Properties predicted by machine learning for materials that may not exist (not simulated directly)

ScPd6Ag in P4/mmm by ML-r²SCAN => interband ε2 (0.5 eV) 67